Estimated by a model fitted to DFT

Compound, Method, Work of interfacial separation [J m⁻²]
Pm-3m FeRh(100)/Pm-3m MgAg(100), ML-predicted r2SCAN+rVV10, 2.98
Pm-3n Nb3Ge(100) on I41md TaAs(001), ML-predicted r2SCAN+rVV10, 4.31
Fm-3m TaN(100)/Pm-3m YAg(111), ML-predicted r2SCAN+rVV10, 1.91
P63/mmc Mg(0001)/I41/amd Sn(100), ML-predicted r2SCAN+rVV10, 1.2